Estimated by a model fitted to DFT

At the surrogate r2SCAN+rVV10 level, trigonal Ti2O(0001) on rhombohedral Ba3Nb2O8(0001) (remark: this method failed a lab check: work of separation) shows a work of separation W_sep of 0.5 J m⁻². According to surrogate r2SCAN+rVV10, Pbcn W2C(010) on Cmc21 Gd3GaO6(110) (remark: this method failed a lab check: work of separation) has a work of separation W_sep of 2 J m⁻². At the surrogate r2SCAN+rVV10 level, orthorhombic TiGe2(010) on orthorhombic Si2N2O(010) (remark: this method failed a lab check: work of separation) shows a work of separation W_sep of 1.9 J m⁻². According to surrogate r2SCAN+rVV10, trigonal La2O2S(01-11) on orthorhombic Cs2Se3(010) has a work of separation W_sep of 0.3 J m⁻².